Estimated by a model fitted to DFT

ML-predicted r2SCAN+rVV10 run on nickel (100) [Fm-3m] grown on dihafnium silicide (001) [I4/mcm] finished: ideal work of separation = 4.7 J/m^2
ML-predicted r2SCAN+rVV10 run on P-6m2 WN(10-10) on P6/mmm TaB2(10-11) finished: ideal work of separation = 1.8 J/m^2
ML-predicted r2SCAN+rVV10 run on TmAu (110) [Pm-3m] grown on tantalum diboride (10-11) [P6/mmm] finished: ideal work of separation = 2.7 J/m^2
ML-predicted r2SCAN+rVV10 run on P4/mmm TiAl(001) on Im-3m Fe(110) finished: ideal work of separation = 5.2 J/m^2